ML-r²SCAN+rVV10 gives MoB (112) covered by Al (111) (remark: this method failed a lab check) an ideal work of separation (W<sub>sep</sub>) of 3.09 J m⁻². ML-r²SCAN+rVV10 gives Ca2BrClF2 (space group P4mm) (at 300 K) a monoisotopic lattice thermal conductivity of 3.3 W m-1 K-1. ML-r²SCAN+rVV10 gives SiBaAlBO<sub>x</sub>N<sub>y</sub> glass (Si:Ba:Al:B = 74:10:8:8, O:N = 54:46) (remark: a learned potential made the glass) a formation energy per atom of -2.06 eV per atom. ML-DFT (r2SCAN) predicts that the (110) facet of orthorhombic RhNiGe<sub>2</sub> (space group No. 26) has a r²SCAN adsorption energy of NH<sub>3</sub> of -0.77 eV. ML-DFT (r2SCAN) gives monoclinic AgS<sub>5</sub>P<sub>6</sub> (space group No. 12) a Drude plasma frequency of 1.48 eV. ML-r²SCAN+rVV10 predicts that HfO<sub>2</sub> (001) (Pbca) on top of chalcopyrite AgAlTe<sub>2</sub> (103) (remark: this method failed a lab check) has a separation work of 1.00 J m⁻². ML-DFT (r2SCAN) gives monoclinic Al<sub>2</sub>B (space group No. 10) a K<sub>0</sub> of 121 GPa. ML-r²SCAN with HSE06 band edges predicts that Cr3Ga on ZnO(0001) (remark: this method failed a lab check) has an n-type Schottky barrier height of -0.29 eV. ML-DFT-PBEsol predicts that Ba4Zn5FeNi6 (space group P-3m1) has a formation energy of -0.07 eV per atom. ML-DFT (r2SCAN) predicts that trigonal Pt<sub>2</sub>B (space group No. 164) (remark: without LO-TO splitting) has a top zone-centre optical mode of 570 1/cm. ML-hybrid DFT (HSE06) predicts that triclinic Ni<sub>4</sub>Re<sub>3</sub>Ga<sub>3</sub>Ca<sub>2</sub>O<sub>18</sub> (space group No. 1) has a predicted band-gap energy of 1.24 eV. ML-DFT (r2SCAN) predicts that monoclinic Pb<sub>4</sub>Tl<sub>2</sub>Ga (space group No. 12) has a K<sub>0</sub> of 35.1 GPa. ML-DFT (r2SCAN) predicts that amorphous Si96Ta4 oxide (remark: a learned potential made the glass) has a formation energy per atom of -2.92 eV per atom. ML-DFT (r2SCAN) gives a film of crystalline W<sub>3</sub>ScN<sub>4</sub> on amorphous ZrO<sub>2</sub> (remark: a learned potential made the glass; this method failed a lab check) a Φ<sub>m</sub>,eff of 3.77 eV. ML-DFT (r2SCAN) gives Hf6Sc6C (space group Fd-3m) a K<sub>0</sub> of 84 GPa. ML-DD-RSH-CAM gives S vacancy in Zn4TeS3 (space group P-43m) (remark: further charges may be stable) a (0/−) defect level above the top of the valence band of 2.41 eV. ML-DFT (r2SCAN) predicts that orthorhombic Au<sub>12</sub>Rh<sub>2</sub>PtAg (space group No. 38) has an electrical resistivity at 300 K of 11.2 micro-ohm cm. ML-r²SCAN+rVV10 predicts that CuZn(110) on LiAlO2(100) (γ-LiAlO2 structure) (remark: this method failed a lab check) has an ideal work of separation (W<sub>sep</sub>) of 0.45 J m⁻². ML-DFT (r2SCAN) gives amorphous Co38Ni30Nb20W12 (remark: a learned potential made the glass; the modulus is about 15% above a fully relaxed glass's) an E of 157 GPa. ML-DFT (r2SCAN) predicts that triclinic Bi<sub>2</sub>Sr<sub>6</sub>O<sub>11</sub> (space group No. 1) has an effective hole mass of 7.1 m_0. ML-DFT (r2SCAN) gives a film of Zn<sub>3</sub>Ta on amorphous HfO<sub>2</sub> (remark: a learned potential made the glass; this method failed a lab check) a Φ<sub>m</sub>,eff of 3.79 eV. ML-r²SCAN with HSE06's shift gives Bi<sub>0.72</sub>Al<sub>0.2</sub>Y<sub>0.08</sub>O<sub>1.5</sub> glass (remark: a learned potential made the glass; this method failed a lab check) a predicted Tauc gap energy E<sub>T</sub> of 3.21 eV. ML-DFT (r2SCAN) gives Ra2BaIrO6 (space group C2/m) (at 300 K) a monoisotopic lattice thermal conductivity of 0.99 W m-1 K-1. ML-r²SCAN+rVV10 predicts that AgMg(110) on V-ended V3Si(001) (A15 structure) (remark: this method failed a lab check) has an ideal work of separation (W<sub>sep</sub>) of 2.55 J m⁻².